Surrogate-model predictions

Task: estimate the estimated HSE06 result for C on Hf's site next to interstitial Na in Hf0.5Zr0.5O2 in hafnia's polar orthorhombic form, with Hf and Zr in alternate (001) planes.
Answer: binding energy associated with C_Hf(+1) + Na_i(+1) → C_Hf–Na_i(+2) 0.94 eV

Q: What does ML-predicted hybrid DFT (HSE06) give for S on C's site next to vanadium (V, which isn't a vacancy) on C's site in C in Fd-3m?
A: The binding energy (positive if they attract) (between neutral defects) is 2.24 eV.